Estimates, from a fitted model

# ML-estimated atomic volume [Å³]; ML-estimated formation energy [eV/atom]
Pb2MnIr2HO9 is 12.43 -1.17
Rb7TaO6 (Pc) is 22.7 -1.95
B2O9Pr2W is 12.16 -3.04
AsBr9Te is 34.0 -0.37
Mg41Rh8 is 20.1 -0.22
Cs2LiLaBi2O6 (Pbcm) is 20.1 -1.99
AgCdAlTe3 is 31.0 -0.45
Cs3W2O6F3 is 19.14 -2.56
ZnSb2 is 29.6 -0.12
SrGd2PtO5 is 13.82 -2.95
Al2Si0.8Zr0.2O5 is 10.12 -3.40
PNa5AuN5ClO is 15.89 -0.78
LiW3O8 is 11.42 -2.18
Sb0.93Bi0.07SI is 29.7 -0.32
Ce10Cl2CuF4H6N2 is 18.08 -1.82
Mn2V2O9 is 12.20 -2.14